PtSn4–β-Ga2O3(010) interface by ML-r²SCAN with HSE06 band edges (remark: this method failed a lab check) => barrier height ΦBn 0.87 eV
O20Sn7Zr3 in Cmmm, Mn on the Sn site (Mn_Sn) by ML-DFT-HSE06 (remark: further charges may be stable) => (+/0) level relative to the valence band maximum 0.22 eV
K2MnCl4 (potassium tetrachloromanganate(II)) in I-42m by ML-r²SCAN+U+rVV10 => me* 0.80 m_e
interface between Y3Mo and a-HfO2 by ML-DFT-r2SCAN (remark: a learned potential made the glass; this method failed a lab check) => WF_eff 3.28 eV